Rough figures, taken from calculations and perturbed at random.

Q: What is the approximate DFT-HSE06 E<sub>CBM</sub> - E(-3/-2) for a N vacancy neighboring antisite B on the N sublattice in h-boron nitride (remark: B_N–v_N(-2) has rearranged away from the named sites; B_N–v_N(-3) has rearranged away from the named sites; B_N–v_N(-3) may not be converged; at or just beyond a band edge in HSE06)? A: 0.12 eV.
The short answer is that the approximate DFT-HSE06 E<sub>CBM</sub> - E(-2/0) for H in an interstitial position neighboring F at the O position in disilicon dinitride oxide (Cmc2<sub>1</sub>) (remark: the host may rearrange around F_O–H_i(0)) is 1.30 eV.
The entry for H in an interstitial position neighboring W at the Mo position in 2H-molybdenum disulphide (P6<sub>3</sub>/mmc) records the approximate DFT-HSE06 E<sub>CBM</sub> - E(0/+1) as about 0.84 eV.
The E<sub>CBM</sub> - E(-1/+1) obtained with approximate DFT-HSE06 for Zn at the In position neighboring N at the O position in cubic indium(III) oxide is about 0.9 eV.
With exchange and correlation described by approximate DFT-HSE06, the E<sub>CBM</sub> - E(0/+1) for B at the Si position neighboring Al at the Si position in beta-silicon nitride (P6<sub>3</sub>/m) (remark: the host may rearrange around Al_Si–B_Si(+1)) is 5.83 eV.
The E<sub>CBM</sub> - E(+1/+2) obtained with approximate DFT-HSE06 for an In vacancy neighboring W at the In position in IGZO (P2/m, an ordered alloy) is 2.69 eV.
If you need the E<sub>CBM</sub> - E(0/+1) for F in an interstitial position in IGZO (P2/m, an ordered alloy) (remark: F_i(+1) can rearrange into a lower defect; F_i can rearrange into a lower defect), approximate DFT-HSE06 gives about 2.56 eV.
Approximate DFT-HSE06 E<sub>CBM</sub> - E(-2/-1) for O in an interstitial position neighboring a Si vacancy in zinc blende Si<sub>0.5</sub>Ge<sub>0.5</sub> (F-43m, an ordered alloy) (remark: v_Si–O_i(-1) can rearrange into a lower defect; v_Si–O_i(-2) can rearrange into a lower defect): -0.09 eV.
Modelling a substitutional Se impurity neighboring a substitutional B impurity in diamond cubic silicon (Fd-3m) with approximate DFT-HSE06, one finds that the E<sub>CBM</sub> - E(0/+1) is -0.04 eV.
Based on approximate DFT-HSE06, the E<sub>CBM</sub> - E(-2/-1) for a Ga vacancy neighboring N at the P position in zinc blende gallium phosphide (F-43m) (remark: N_P–v_Ga can rearrange into a lower defect) is estimated at 1.4 eV.
Modelling Cl on O's site next to Zn on Cu's site in Cu2O (Pn-3m) (remark: the host may rearrange around Cl_O–Zn_Cu(-1); the host may rearrange around Cl_O–Zn_Cu(-2)) with approximate DFT-HSE06, one finds that the E<sub>CBM</sub> - E(-2/-1) is about 0.0 eV.
System: Si at the Hf position neighboring Si at the Hf position in ordered Hf<sub>0.5</sub>Zr<sub>0.5</sub>O<sub>2</sub> (Pc, an ordered alloy) (remark: the host may rearrange around Si_Hf–Si_Hf(+2)); functional: approximate DFT-HSE06; E<sub>CBM</sub> - E(+1/+2): 4.8 eV.
Here the E<sub>CBM</sub> - E(-3/-1) for F on O's site next to a vacancy of Hf in monoclinic HfO2 (P21/c) (remark: the host may rearrange around F_O–v_Hf(-1)) is given by approximate DFT-HSE06 as about 4.06 eV.
Here the E<sub>CBM</sub> - E(-2/0) for N at the O position neighboring F at the O position in θ-aluminum oxide (C2/m) is given by approximate DFT-HSE06 as -0.04 eV.
